Note: every value here is a machine-learned estimate of the named method's result; none was calculated or measured. Some random noise has been added.

For a system consisting of a pair of adjacent defects in SiGe comprising Ga occupying one Si site and the Sb_Ge substitutional defect (remark: all defects neutral), the surrogate HSE06 pair binding energy is about 1.77 eV.
Turning to Si substituting for Ge at the interface of Ni3Ge (Cu3Au type) on Ge(111) (remark: an idealized interface), the surrogate r2SCAN bulk-to-interface transfer energy (dopant energy at the best interface site minus that in the semiconductor) amounts to -0.7 eV.
Property: segregation energy (minimum dopant energy over interface sites minus its energy within the semiconductor); system: interstitial Co in the interfacial region of Ni2Ge (Co2Si type)/Si(110) (remark: an idealized interface); surrogate r2SCAN value: -2.1 eV.
In this work, the neutral binding energy (referenced to the two isolated neutral defects, positive if pairing is favoured) for a defect pair in ZnS with W occupying one Zn site next to a single Cl interstitial at the surrogate HSE06 level is about 4.2 eV.
Density functional theory with surrogate HSE06 puts the binding energy (neutral pair relative to its separate neutral parts, positive if bound) for interstitial Mn next to substitutional Cd on the Si site in silicon at about 1.87 eV.
As for an extra W atom between lattice sites at the boundary between Si(001) and a film of amorphous Sc0.9Al0.1O1.5 (remark: an idealized interface; a learned potential made the glass), the bulk-to-interface segregation energy with surrogate r2SCAN comes out at 0.30 eV.
Within surrogate HSE06, the pair dissociation energy (energy needed to split the neutral pair into isolated neutral defects) for the nearest-neighbour pair of the Br-on-Te substitution and one Bi atom in place of a host Te atom in zinc-blende CdTe comes to about 1.4 eV.
If you need the relaxed work of separation for Pt(001) in contact with IrO2(110) (rutile structure) across an interface containing a sheet density of 1.0e15 S atoms per cm² (remark: this method has passed no lab check, and failed one on pairs that react), surrogate r2SCAN+rVV10 gives about 1.22 J/m2.
As for a film of Cd(0001) on FeSi-type RhSi(001) with 3.7e14 N atoms per square centimetre at the interface (remark: not checked against measurements), the interfacial work of separation with surrogate r2SCAN comes out at 0.9 J/m².
Applied to germanium containing a single W interstitial attached to a vacant site bordered by two As in substitutional positions, surrogate HSE06 gives the interstitial detachment energy (cost of moving the added interstitial far from the cluster, all species neutral) as 2.4 eV.
We consider a complex of a single Pt atom replacing Si and substitutional W on the Ge site at nearest-neighbour separation in SiGe, for which the surrogate HSE06 pair binding energy (neutral charge states, negative if unbound) is 0.84 eV.
If you need the pairwise binding energy for an empty O lattice site adjacent to Sn on the Al sublattice in θ-Al2O3 (remark: all defects neutral), surrogate HSE06 gives about 1.9 eV.
Going by surrogate r2SCAN, the relaxed interfacial work of separation for a film of Nb(110) on Zr-ended CaZrO3(010) (orthorhombic perovskite structure) with 12.5 atoms/nm² of S at the interface (remark: not checked against measurements) should be 0.4 J/m2.
What does surrogate r2SCAN give for the segregation energy of interstitial Zr at the buried interface of amorphous Al2Hf2O7-covered Si(001) (remark: an idealized interface; a learned potential made the glass)? -1.90 eV.
For the segregation energy (best interface site versus semiconductor bulk, negative values favour pile-up) of the Pt5Ga3/Si(001) heterointerface hosting an extra S atom between lattice sites (remark: an idealized interface), surrogate r2SCAN yields -2.1 eV.
